Crystal	Functional	Remark	Work of interfacial separation per unit area [J/m2]
Ti(0001) on a B-terminated HfB2(0001) (aluminium diboride structure) substrate	ML-r2SCAN+rVV10	this method failed a lab check	6.59
Al3Sc(111) on a Ti2N(101) (anti-rutile structure) substrate	ML-r2SCAN+rVV10	this method failed a lab check	2.66